a-SiTeS (atomic ratio Si:Te:S = 11:72:17) | an ML model of a learned potential | density: 4.85 g/cm³
a-GaTeS (atomic ratio Ga:Te:S = 25:15:60) | an ML model of a learned potential | density: 3.55 g/cm³
a-Mg13.7La11.7Al10.8Si5.4O58.3 | an ML model of a learned potential | density: 4.11 g/cm³
a-Ga–Sc–Al–O–N (26.1 at.% Ga, 8.1 at.% Sc, 6.5 at.% Al, 55.7 at.% O and 3.6 at.% N) | an ML model of a learned potential | density: 4.04 g/cm³
a-GeAsSbSe (atomic ratio Ge:As:Sb:Se = 39:9:8:44) | an ML model of a learned potential | density: 4.76 g/cm³
a-Sc–Si–Mg–O–N (27.3 at.% Sc, 10.6 at.% Si, 4.7 at.% Mg, 38.5 at.% O and 18.9 at.% N) | an ML model of a learned potential | density: 3.57 g/cm³
amorphous Ga31Sb16Se53 | an ML model of a learned potential | density: 4.92 g/cm³
a-AsSbTe (atomic ratio As:Sb:Te = 11:16:73) | an ML model of a learned potential | density: 5.91 g/cm³
a-GeSeS (atomic ratio Ge:Se:S = 30:28:42) | an ML model of a learned potential | density: 3.04 g/cm³
amorphous Si50Y26Sc24 oxynitride with 23% N | an ML model of a learned potential | density: 3.65 g/cm³
a-Si–Y–O–N (24.6 at.% Si, 12.7 at.% Y, 52.1 at.% O and 10.7 at.% N) | an ML model of a learned potential | density: 3.47 g/cm³
a-Si–Y–O–N (35.6 at.% Si, 1.9 at.% Y, 39.4 at.% O and 23.1 at.% N) | an ML model of a learned potential | density: 2.74 g/cm³
a-Ta19.7Si6.8Y4.3O69.2 | an ML model of a learned potential | density: 5.74 g/cm³
a-AsSb (atomic ratio As:Sb = 79:21) | an ML model of a learned potential | density: 5.10 g/cm³
a-GaSiTeSe (atomic ratio Ga:Si:Te:Se = 8:6:19:67) | an ML model of a learned potential | density: 4.42 g/cm³
a-Al18.8Si12Sc6.8O62.4 | an ML model of a learned potential | density: 2.80 g/cm³
a-GaSbSe (atomic ratio Ga:Sb:Se = 12:10:78) | an ML model of a learned potential | density: 4.60 g/cm³
a-GeSiSeS (atomic ratio Ge:Si:Se:S = 21:10:49:20) | an ML model of a learned potential | density: 3.28 g/cm³
a-Mg28.5Ta9.5Ge3.3O58.8 | an ML model of a learned potential | density: 4.80 g/cm³
a-Si–Ti–Y–O–N (28.7 at.% Si, 4.4 at.% Ti, 1 at.% Y, 61.9 at.% O and 4 at.% N) | an ML model of a learned potential | density: 2.41 g/cm³
a-Si–Al–O–N (31.6 at.% Si, 5.6 at.% Al, 45.2 at.% O and 17.6 at.% N) | an ML model of a learned potential | density: 2.56 g/cm³
amorphous Sc59Se41 oxide | an ML model of a learned potential | density: 3.83 g/cm³
a-Al25.4La6.8Si4.4Sr3.2O60.2 | an ML model of a learned potential | density: 3.68 g/cm³
amorphous Ta33Sc29Al26Si12 oxide | an ML model of a learned potential | density: 4.96 g/cm³
a-Si28.8Sc5.5O65.8 | an ML model of a learned potential | density: 2.34 g/cm³
a-SiS (atomic ratio Si:S = 28:72) | an ML model of a learned potential | density: 1.79 g/cm³
a-Si–Y–O–N (30 at.% Si, 6.6 at.% Y, 50.8 at.% O and 12.7 at.% N) | an ML model of a learned potential | density: 2.96 g/cm³
a-La21.8Si15.2O63 | an ML model of a learned potential | density: 4.95 g/cm³
a-GaGeTe (atomic ratio Ga:Ge:Te = 13:25:62) | an ML model of a learned potential | density: 5.29 g/cm³
a-GaGeS (atomic ratio Ga:Ge:S = 12:7:81) | an ML model of a learned potential | density: 2.39 g/cm³
a-AsSbTeS (atomic ratio As:Sb:Te:S = 5:23:47:25) | an ML model of a learned potential | density: 5.22 g/cm³
amorphous Y65Sb30Sc5 oxynitride with 7% N | an ML model of a learned potential | density: 4.91 g/cm³